According to ML-r2SCAN meta-GGA, BiCaCuS4 in Imma, #74 has a visible transmittance T_vis at a film thickness of 10 nm of 64.3 %.
According to ML-r²SCAN+rVV10 shifted to the HSE06 gap, AlBi3Eu3Ga2S12 in I-43m, #217 has a long-wavelength limit of the optical refractive index n∞ of 2.61.